crystal & space group & theory & onset of direct absorption at 10 per μm [eV] \\
\hline
triclinic Al12H18Br2N2O2 & P-1, #2 & ML-r²SCAN+rVV10 shifted to the HSE06 gap & 3.9 \\
trigonal CsDyYH2Cl9 & P3m1, #156 & ML-r²SCAN+rVV10 shifted to the HSE06 gap & 6.5 \\
monoclinic CsN2 & C2/m, #12 & ML-r²SCAN+rVV10 shifted to the HSE06 gap & 2.3 \\
Ca8H8Ag2N6O7S & Cc & ML-r²SCAN+rVV10 shifted to the HSE06 gap & 4.2 \\
monoclinic Ti2Rh2SbCd & Pm, #6 & ML-r²SCAN shifted to the HSE06 gap & 1.8 \\
trigonal La6Y2V8H2O33 & P312, #149 & ML-r²SCAN shifted to the HSE06 gap & 5.1 \\
trigonal NaBaCuF6 & P312, #149 & ML-r²SCAN shifted to the HSE06 gap & 4.6 \\
tetragonal RbSi (rubidium silicide) & I41/acd, #142 & ML-r²SCAN shifted to the HSE06 gap & 2.3 \\
orthorhombic C6H13ClN2 & Cmc21, #36 & ML-r²SCAN shifted to the HSE06 gap + SOC & 6.5 \\
monoclinic Dy4O4(BO3)Br & P21/c, #14 & ML-r²SCAN shifted to the HSE06 gap & 6.7 \\
monoclinic YbO(OH) (ytterbium oxyhydroxide) & P21/m, #11 & ML-r²SCAN shifted to the HSE06 gap & 5.1 \\
monoclinic C4H5ErN2O7Se & P21/c, #14 & ML-r²SCAN+rVV10 shifted to the HSE06 gap & 5.3 \\
tetragonal LiAg4C6I11 & I-42d, #122 & ML-r²SCAN+rVV10 shifted to the HSE06 gap & 3.6 \\
orthorhombic K2LiGaP2 & Ibam, #72 & ML-r²SCAN+rVV10 shifted to the HSE06 gap & 2.9 \\
K3Gd(NO3)3F3 & Cmc21 & ML-r²SCAN shifted to the HSE06 gap & 6.8 \\
Ga3Ge3Ru4 & C2 & ML-r²SCAN shifted to the HSE06 gap & 1.2 \\
Mg30CoTiO32 & P4/mbm & ML-r²SCAN+U shifted to the HSE06 gap & 6.5 \\
K5AgO2(CO3) & R-3 & ML-r²SCAN+rVV10 shifted to the HSE06 gap & 4.2 \\
rhombohedral Na6NiF8 & R-3, #148 & ML-r²SCAN+U shifted to the HSE06 gap & 8.2 \\
monoclinic TiTcO4 & P21/c, #14 & ML-r²SCAN+U shifted to the HSE06 gap & 2.5 \\
monoclinic SrHfZr2O7 & C2, #5 & ML-r²SCAN shifted to the HSE06 gap & 6.5 \\
Li3NpPa2Se3S6 & P1 & ML-r²SCAN shifted to the HSE06 gap & 1.9 \\
triclinic K2LiCd4AgBr12 & P1, #1 & ML-r²SCAN+rVV10 shifted to the HSE06 gap & 4.8 \\
monoclinic Na2BiAsS4 & P2/m, #10 & ML-r²SCAN shifted to the HSE06 gap & 2.7 \\